Rough figures, taken from calculations and perturbed at random.

Question: For the S-Be pair (S_P–Be_In) in InP, what is the binding energy Eb (neutral pair from neutral constituents, > 0 is attractive) in approximate HSE06 hybrid DFT? Answer: 1.46 eV.
For a system consisting of Si on In's site next to a vacancy of Ga in CuAu-I ordered InGaAs2 (P-4m2, an ordered alloy) (remark: Si_In–v_Ga can rearrange into a lower defect; v_Ga can rearrange into a lower defect), the approximate r2SCAN meta-GGA binding energy Eb (Si_In (q = +1) + Va_Ga (q = -3) → (Si_In–Va_Ga) (q = -2), > 0 is attractive) is 0.9 eV.
Density functional theory with approximate r2SCAN (VASP, relaxed, k points: 4) puts the segregation energy with respect to a bulk site for P for Si in plane 1 (site 3, with 4 Ti and 2 Si as neighbours) at a contact of amorphous Ti0.50(Si,Ge)0.50 on Si0.5Ge0.5, sample 6 at -1.63 eV.
The table lists the approximate HSE06 + SOC conduction band discontinuity ΔEc (positive if higher in In0.8125Ga0.1875As0.75Sb0.25) for the In0.375Al0.5625Ga0.0625As0.25Sb0.75–In0.8125Ga0.1875As0.75Sb0.25 heterointerface, coherently strained to (001)-oriented GaSb as about -1.06 eV.
Approximate HSE06 hybrid DFT puts the binding energy Eb (neutral pair from neutral constituents, > 0 is attractive) for N on O's site next to Sc on Hf's site in monoclinic HfO2 (P21/c) at 1.63 eV.
For a system consisting of the vacancy-Sn pair (Va_O–Sn_Ga) in β-Ga2O3, the approximate HSE06 hybrid DFT binding energy Eb (neutral pair from neutral constituents, > 0 is attractive) is about 0.53 eV.
Note that the approximate HSE06 hybrid DFT binding energy Eb (neutral pair from neutral constituents, > 0 is attractive) for Ti on Hf's site next to a vacancy of Si in HfSiO4 (I41/amd) (remark: Ti_Hf–v_Si(0) can rearrange into a lower defect; the host may rearrange around Ti_Hf–v_Si(0); Ti_Hf–v_Si can rearrange into a lower defect; v_Si(0) can rearrange into a lower defect; v_Si can rearrange into a lower defect) is about 0.85 eV.
The approximate HSE06 hybrid DFT prediction for the binding energy Eb (neutral pair from neutral constituents, > 0 is attractive) of the Sn-Sn pair (Sn_Ge–Sn_Ge) in Ge is 0.00 eV.
With the approximate r2SCAN+rVV10 with HSE06 band edges functional, the conduction band discontinuity ΔEc (positive if higher in BN) for a bilayer with BN on top of HfSeS works out to about 3.9 eV.
Applied to the Fe-Al pair (Fe_Ga–Al_Ga) in β-Ga2O3 (C2/m), approximate r2SCAN meta-GGA gives the transition level ε(+/0) measured from the VBM as about 0.6 eV.
We report the approximate HSE06 hybrid DFT metastable transition level ε(7+/6+) measured down from the CBM for C on O's site next to Ta on Zr's site in monoclinic ZrO2 (P21/c) (remark: the host may rearrange around C_O–Ta_Zr(+7); C_O–Ta_Zr(+7) may not be converged) as 2.6 eV.
The value we adopt for the approximate r2SCAN+rVV10 with HSE06 band edges EF − Ev at the interface of a hexagonal Pt2Ge (10-10) contact to monoclinic Ag2ZnSiO4 (010) (remark: this method failed a lab check: a barrier's change between two metals on one substrate) is about 1.49 eV.
Based on approximate r2SCAN+rVV10 with HSE06 band edges, the conduction band discontinuity ΔEc (positive if higher in WTeS) for a bilayer with WTeS on top of HgI2 is estimated at about -0.13 eV.
Using approximate HSE06 hybrid DFT, we find that the binding energy Eb (Fermi energy at the valence band edge, > 0 is attractive) for Si on N's site next to interstitial H in beta-Si3N4 (P63/m) is about -1.1 eV.
We report the approximate r2SCAN meta-GGA diffusional activation energy for diffusion of the Al_Ru-Va_Ru complex in Ru as about 4.73 eV.
Result for substitutional Se on Si site 1 (1 Ge and 3 Si neighbors) in layer 4 of the a-Ti0.33(Si,Ge)0.67/Si0.5Ge0.5 interface (sample 2), approximate r2SCAN (VASP, unrelaxed) level, electron Schottky barrier shift ΔφBn: about -0.97 eV.
For reference, the approximate HSE06 hybrid DFT transition level ε(2+/+) measured down from the CBM for Re on W's site next to interstitial H in 2H-WSe2 (P63/mmc) is 0.69 eV.
The approximate r2SCAN+rVV10 prediction for the interfacial work of separation of rhombohedral Bi (0001)/GaSe (0001) [P63/mmc] (remark: this method failed a lab check: work of separation) is about 0.5 J m⁻².
